Within ML-r2SCAN+rVV10, paired Si-on-S and S-on-Si antisites in Si2SnS6 (No. 189) (charge: 0) is found to have an energy required to interchange two atoms on nearby lattice sites of 4.54 eV.
Within ML-r2SCAN with HSE06 band edges, Ga2AsSb (110) with an Au3In overlayer (remark: this method failed a lab check) is found to have a Schottky barrier height for electrons of 0.29 eV.